# Machine-learning estimates for materials that may not exist (not simulated directly)

formula; method; W_ad (unrelaxed) [J/m2]
Pd(100)–1L-PbI₂ interface; ML-r2SCAN+rVV10; 1.61
V(110)–1L-MoS₂ interface; ML-r2SCAN+rVV10; 2.55
Ru(101̄0)–1L-SnS interface; ML-r2SCAN+rVV10; 3.16
HfTe₂–1L-ZrNCl interface; ML-r2SCAN+rVV10; 0.20
monolayer MoSe2 on MoSi2(110); ML-r2SCAN+rVV10; 0.78
Pd(110)–1L-TiS₃ interface; ML-r2SCAN+rVV10; 1.84
monolayer ZrNCl on Zn(0001); ML-r2SCAN+rVV10; 0.31
monolayer antimonene on TiSe2; ML-r2SCAN+rVV10; 0.26
Rh(111)–1L-PdSe₂ interface; ML-r2SCAN+rVV10; 2.66
monolayer WS2 on Ni(111); ML-r2SCAN+rVV10; 1.23
Td-MoTe₂–1L-TiS₃ interface; ML-r2SCAN+rVV10; 0.32
V(100)–1L-PtSe₂ interface; ML-r2SCAN+rVV10; 5.38
Zr(101̄0)–1L-arsenene interface; ML-r2SCAN+rVV10; 5.58
monolayer h-BN on Ti2CCl2; ML-r2SCAN+rVV10; 0.26
CoSi₂(111)–1L-phosphorene interface; ML-r2SCAN+rVV10; 1.28
Ta(111)–1L-ZrNCl interface; ML-r2SCAN+rVV10; 0.99